Estimates, from a fitted model

# ML-estimated band gap [eV]
AlAgHg2S4 (Pmn2_1), 1.70
LiCu2PO3 (P2_1/c), 3.22
BrS0.02SbSe0.98, 1.87
Al2Ga4Hg5Te4Se10, 1.63
Rb2SnBr5.82I0.18, 2.66
Ag0.3K0.7Cl, 4.82
Ta2Bi2PbO9, 3.21
SnSO, 2.41
Pb0.9Ba0.1WO4, 4.09
As0.86P0.14, 0.41
ErSBr, 3.78
TiPb15S13.6O3.4, 1.27
Ho(AlS2)3, 2.95
SiSnSe, 0.79
LuNaTeW2O11, 3.72
Cu0.78Ca0.22O, 1.07
Cs2AgBiI3.33Br2.67, 2.06
Eu0.75Sr0.25HgGeSe4, 2.04
KV2S0.08I3O12.92, 2.29
BaSnS3, 1.69
Mo0.26W0.74S1.4Se0.6, 1.86
Tb4InBiS9, 1.83
Cs3Sm(AsS4)2, 2.35
Rb2ZrTeSe6, 1.61
ScSbS3 (Pnma), 1.50
RbSmCdSe3, 2.43
Sr2GaO4, 2.67
CuBi2S4, 0.53
Ca0.99Ba0.01SiO3, 7.30
YbPrS3, 1.74
Tm1.7Sb0.3S3, 1.99
Ba4NaAs3, 0.89